Ag3Sn2Pb3P6 (I-43m, cubic), interstitial N atom; an ML model of the study of a defect (r²SCAN, against HSE06's band edges) (remark: further charges may be stable); defect formation enthalpy at mid-gap EF under the growth conditions most favourable to the defect 3.01 eV
Bi2WO6 (Pca21), C on O's site; an ML model of the study of a defect (r²SCAN, against HSE06's band edges) (remark: further charges may be stable); defect formation enthalpy at mid-gap EF under the growth conditions most favourable to the defect 2.94 eV
MgPdF6 (Fm-3m), Pd on F's site, in the growth that favours it most; ML-r²SCAN with HSE06 band edges (remark: further charges may be stable); formation energy with the Fermi level at midgap 2.80 eV
BaCa3O4 (Cmmm, orthorhombic), N at the O position, under the most favorable growth conditions for the defect; ML-r²SCAN with HSE06 band edges (remark: further charges may be stable); formation energy with the Fermi level at midgap 1.15 eV
Pb5ZrTi4O15 (Cmm2, orthorhombic), Eu at the Pb position, under the most favorable growth conditions for the defect; ML-r²SCAN with HSE06 band edges (remark: further charges may be stable); formation energy with the Fermi level at midgap 0.11 eV
BaSi2S5 (Fd-3m), Si vacancy, in the growth that favours it most; ML-r²SCAN+rVV10 with HSE06 band edges (remark: further charges may be stable); formation energy with the Fermi level at midgap 1.80 eV
Zn3BeSe4 (P-43m, cubic), Li at the Zn position, under the most favorable growth conditions for the defect; ML-r²SCAN with HSE06 band edges (remark: further charges may be stable); formation energy with the Fermi level at midgap -0.27 eV
Zn2Sn2AsP3 (C2, monoclinic), Al at the Sn position, under the most favorable growth conditions for the defect; ML-r²SCAN with HSE06 band edges (remark: further charges may be stable); formation energy with the Fermi level at midgap 0.10 eV